MnP2O7 (space group P63/m) by ML-r2SCAN+U and HSE06 -> static ε$_r$ 7.6
monoclinic Al1 N2 Tl1 (space group P2$_1$/c) by ML-HSE06 hybrid DFT -> static ε$_r$ 16.8
tetragonal Bi4 Cd7 Hg7 S3 Se17 (space group P-4m2) by ML-HSEsol -> static ε$_r$ 20.0
orthorhombic Hf1 Mn2 O8 W1 (space group Cmmm) by ML-r2SCAN meta-GGA -> static ε$_r$ 29.4
cubic Nd3 O6 Sm1 (space group I-43m) by ML-r2SCAN meta-GGA -> static ε$_r$ 14.4
CaAgO2 (space group Cmce) by ML-PBEsol+U -> static ε$_r$ 21.5
orthorhombic Al1 Ba1 H5 (space group Pna2$_1$) by ML-r2SCAN meta-GGA -> static ε$_r$ 12.9
orthorhombic Al8 Ge5 Ni4 O36 Sn5 (space group Pna2$_1$) by ML-r2SCAN+U and HSE06 -> static ε$_r$ 9.3
rhombohedral Ca2 Se5 Y2 (space group R-3m) by ML-r2SCAN and r2SCAN+rVV10 -> static ε$_r$ 12.1
Rb2Tl2PbO6 (space group C2/m) by ML-r2SCAN meta-GGA -> static ε$_r$ 11.7
triclinic B2 Ni1 O6 Si1 (space group P-1) by ML-r2SCAN+U+rVV10 and HSE06 -> static ε$_r$ 7.6
Mg3CdPo4 (space group P-43m) by ML-r2SCAN and r2SCAN+rVV10 -> static ε$_r$ 9.6